Formula; Space group; Functional; Birefringence value (Δn) at λ = 589 nm
gadolinium oxyorthosilicate; Pnma; ML-r2SCAN shifted to the HSE06 gap; 0.0204
CaSr2SnSe4; P2/m; ML-r2SCAN+rVV10 shifted to the HSE06 gap; 0.066
CuGaMoSe4; I-4; an ML model of an independent-particle absorption spectrum (r2SCAN+rVV10, shifted to HSE06's gap); 0.34
Cs2Mg2IrO6; C2/m; ML-r2SCAN shifted to the HSE06 gap; 0.80
Rb3InSe3; C2/m; ML-r2SCAN+rVV10 shifted to the HSE06 gap; 0.102
Mg14NiVO16; Pmmm; ML-r2SCAN+U shifted to the HSE06 gap; 0.034
CaLa2ZrO6; P21/c; ML-r2SCAN+U shifted to the HSE06 gap; 0.047
C3H2KN5O5; P21/c; ML-r2SCAN+rVV10 shifted to the HSE06 gap; 0.43
C18F18NaP4O6; P-1; ML-r2SCAN+rVV10 shifted to the HSE06 gap; 0.46
LiLaMnO3; Cmcm; ML-r2SCAN+U shifted to the HSE06 gap; 0.082
Ba2Ti3O8; C2/m; ML-r2SCAN shifted to the HSE06 gap; 0.109
Ge21H19ClO8; P21; ML-r2SCAN+rVV10 shifted to the HSE06 gap; 0.108
SrTlO4F; C2/m; ML-r2SCAN shifted to the HSE06 gap; 0.183
SrNd2O4; Pnma; an ML model of an independent-particle absorption spectrum (r2SCAN, shifted to G0W0's gap); 0.042
HgYP4O12; C2/c; ML-r2SCAN+U shifted to the HSE06 gap; 0.102
TiSn2O6; Cm; ML-r2SCAN shifted to the HSE06 gap; 0.125